Surrogate-model predictions

- Ta2AlC(0001) with a Ni3C(10-14) overlayer: ML-estimated r2SCAN+rVV10 work of interfacial separation 5.22 J/m²
- P63/mmc TiSe(10-10) on P-3m1 MgAl2C2(0001): ML-estimated r2SCAN+rVV10 (remark: this method failed a lab check: work of separation) work of interfacial separation 0.54 J/m²
- TiTc(110) with a Ti5Te4(110) overlayer: ML-estimated r2SCAN+rVV10 work of interfacial separation 2.17 J/m²
- P63/mmc NbSe2(0001) on Cmcm InVO4(010): ML-estimated r2SCAN+rVV10 (remark: this method failed a lab check: work of separation) work of interfacial separation 0.32 J/m²